Estimates for ideal, clean interfaces

Task: estimate the ML-predicted r²SCAN+rVV10 result for Fm-3m RbH(110) on Pm-3m ScF3(110).
Answer: work of interfacial separation 1.36 J/m^2

Q: What does ML-predicted r²SCAN+rVV10 give for the thorium(110)/β-W(110) interface?
A: The work of interfacial separation is 4.04 J/m^2.